Surrogate-model predictions for possibly hypothetical materials:

Ni$_{3}$CaO$_{4}$ (100) [I4/mmm] was studied in ML-r²SCAN+U, where its surface energy γ equals 0.89 J/m².
Within ML-DFT (r2SCAN), the (511) surface of Zn12Bi7Te2 [Cm] is found to have a surface energy γ of 0.29 J/m².
Within ML-DFT (r2SCAN), GaAcN$_{2}$ (210) [Pna2$_{1}$] is found to have a surface energy γ of 0.96 J/m².
Within ML-DFT (r2SCAN), double perovskite NbDyBa$_{2}$O$_{6}$ (331) is found to have a surface energy γ of 1.34 J/m².
Within ML-r²SCAN+rVV10, the (001) surface of HgZnSe2 [P4122] is found to have a surface energy γ of 0.33 J/m².
Within ML-DFT (r2SCAN), Ba$_{2}$OsFe$_{2}$Zr$_{3}$B (010) [Amm2] is found to have a surface energy γ of 0.57 J/m².
Sc$_{2}$CoGe (100) [P4$_{2}$/n] was studied in ML-DFT (PBEsol), where its surface energy γ equals 1.42 J/m².
Within ML-DFT (r2SCAN), TiAl$_{9}$Ag$_{5}$S$_{20}$ (111) [Cm] is found to have a surface energy γ of 0.45 J/m².
CuCo$_{4}$Fe$_{2}$Si (112) [P4/mmm] was studied in ML-DFT (r2SCAN), where its surface energy γ equals 2.35 J/m².
Ru$_{2}$LuCaSr$_{3}$S$_{9}$O (001) [P2$_{1}$/c] was studied in ML-DFT (r2SCAN), where its surface energy γ equals 0.59 J/m².
Within ML-DFT (r2SCAN), RhCrMn$_{6}$ (211) [P4/mmm] is found to have a surface energy γ of 1.93 J/m².
Within ML-DFT (r2SCAN), B$_{3}$Ru$_{2}$Rh$_{15}$ (0001) [R$\bar{3}$m] is found to have a surface energy γ of 2.04 J/m².
Within ML-DFT (r2SCAN), YAlO$_{3}$ (21$\bar{3}$0) [P6$_{3}$cm] is found to have a surface energy γ of 0.99 J/m².
Ga$_{2}$Mg$_{3}$S$_{6}$ (2$\bar{1}$$\bar{1}$3) [R3] was studied in ML-r²SCAN+rVV10, where its surface energy γ equals 0.67 J/m².
Pt$_{3}$Al$_{3}$Ti$_{4}$Hf$_{4}$ (12$\bar{3}$2) [R$\bar{3}$m] was studied in ML-DFT (r2SCAN), where its surface energy γ equals 2.20 J/m².
AlZn$_{2}$Ti$_{3}$ (010) [Cmmm] was studied in ML-DFT (r2SCAN), where its surface energy γ equals 1.82 J/m².
Ni$_{5}$Mn$_{6}$MgGe$_{7}$ (001) [Immm] was studied in ML-DFT (PBEsol), where its surface energy γ equals 1.58 J/m².
Within ML-DFT (r2SCAN), IrMg$_{3}$Y (102) [P2$_{1}$/m] is found to have a surface energy γ of 0.95 J/m².
Within ML-DFT (r2SCAN), Ba$_{2}$Ge (30$\bar{3}$1) [P$\bar{6}$2m] is found to have a surface energy γ of 0.49 J/m².
Ir$_{5}$Cs$_{2}$O$_{10}$ (10$\bar{1}$) [P2$_{1}$/m] was studied in ML-DFT (r2SCAN), where its surface energy γ equals 0.46 J/m².
GaCuNi$_{2}$ (110) [I4/mmm] was studied in ML-DFT (r2SCAN), where its surface energy γ equals 2.05 J/m².
Rb$_{2}$OSeCl$_{4}$ (011) [Cmcm] was studied in ML-DFT (r2SCAN), where its surface energy γ equals 0.11 J/m².
Rh$_{6}$PtCuBa$_{16}$ (10$\bar{1}$4) [R$\bar{3}$m] was studied in ML-r²SCAN+rVV10, where its surface energy γ equals 0.43 J/m².
Within ML-DFT (r2SCAN), ordered Cs$_{0.25}$K$_{0.75}$Th$_{2}$Sb$_{0.75}$As$_{2.25}$ (11$\bar{1}$) [P$\bar{1}$] is found to have a surface energy γ of 0.57 J/m².